Within ML-r2SCAN, orthorhombic In2SnWO8 (Cmmm, orthorhombic) is found to have a negative ratio of transverse to axial strain of 0.314.